Estimates, from a fitted model

# ML-estimated thermal conductivity [W m⁻¹ K⁻¹]; ML-estimated highest phonon frequency [cm^-1]
SrGa2SnTe6 | 0.55 230
lithium aluminum disulfide | 10.4 470
FeZnP2Cl4 | 1.93 450
Sc0.18Yb1.82Si2O7 | 4.24 1000
NaErTe2 | 1.74 160
strontium zirconium selenide | 0.94 250
PbCO2 | 1.68 1500
Ge3Co10H4O18 | 3.49 1800
Si0.85Sn0.15Pb2S4 | 0.55 610
GaNbTe5 | 1.07 270
Be3Bi2 | 7.1 510
Mg3Al2Si2.4Ge0.6O12 | 3.67 1100
NbCu3Se0.04S3.96 | 3.89 430
Gd1.99Ni0.01O3 | 4.67 580
KNb2BaO6Cl | 1.67 870
TlMgN3O6 | 1.68 1400